ML estimates for materials that may not exist (not calculations):

Compound; Space group; Method; Result
CdMnGa₄Se₈; P4̄; ML-r²SCAN+rVV10 shifted to the HSE06 gap; direct absorption onset at α = 1 μm⁻¹ 2.66 eV
Y₆IrAl₂; P6̄2m; ML-r2SCAN meta-GGA; ε2^inter(0.75 eV) 40.6